Rough figures, taken from calculations and perturbed at random.

The predicted CBO (BiAlO3 − SrTiO3) for the rhombohedral BiAlO3(11-20)/cubic strontium titanate (110) heterointerface, using approximate r²SCAN+rVV10 with HSE06 band edges, is about 0.47 eV.
If you need the ΔG_seg at grain boundaries for the Pd impurity in Rh at T = 450 K, approximate r2SCAN gives -0.4 eV.
Within the approximate HSE06 approximation, the E_b (energy released on pairing) for Fermi level at the conduction band minimum for the beryllium–tin complex (Be_{Ga}–Sn_{In}) in CuAu-I ordered GaInAs2 (P-4m2, modeled as an ordered alloy) (remark: Be_Ga–Sn_In(0) can rearrange into a lower defect) takes the value about -0.22 eV.
System: the orthorhombic TiP2S6(100)/trigonal barium antimonate (10-12) heterointerface; functional: approximate r²SCAN+rVV10 with HSE06 band edges; VBO (TiP2S6 − BaSb2O6): about 2.29 eV.
Question: For copper-vacancy-assisted migration of copper-site chromium in Cu (Fm-3m, fcc), what is the single-vacancy formation energy in approximate r2SCAN? Answer: 1.57 eV.
Applied to interstitial magnesium diffusion in HfSiO4 (I41/amd, zircon-type, q = +2), approximate HSE06 gives the E_mig along [0 0 1] as about 0.2 eV.
This section concerns the silicon–vacancy complex (Si_{In}–v_{In}) in c-In2O3 (remark: the host may rearrange around Si_In–v_In(+1)), whose metastable (+1/0) charge transition level above the VBM in approximate PBE0 is about 2.58 eV.
With the approximate r²SCAN+rVV10 with HSE06 band edges functional, the VBO (InNbO4 − InAs) for the wolframite indium niobate (110)/cubic indium arsenide (110) heterointerface works out to -3.0 eV.
If you need the (-2/-4) charge transition level above the VBM for W on Hf's site next to Y on Hf's site in HfZrO4 (Pc, an ordered alloy) (remark: some electrons of W_Hf–Y_Hf(-4) may be the host's own), approximate HSE06 gives 4.92 eV.
